Surrogate-model predictions

An extra, interstitial K atom beside a Cu atom at an interstitial site in monoclinic HfO2 (P21/c) was studied in estimated HSE06, where its binding energy, neutral complex from neutral partners equals 1.47 eV.

The Cu_i-K_i pair in α-quartz SiO2 was studied in estimated HSE06, where its fixed-charge binding energy (q = 0) equals 1.93 eV.

Within estimated HSE06, Br on O's site next to Se on O's site in quartz-type GeO2 is found to have a complex binding energy for total charge +1 of 0.22 eV.

A complex of a Bi_Si substitution and substitutional oxygen on the carbon sublattice in 3C-SiC (F-43m) was studied in ML-estimated HSE06, where its binding energy of the neutral pair equals 1.66 eV.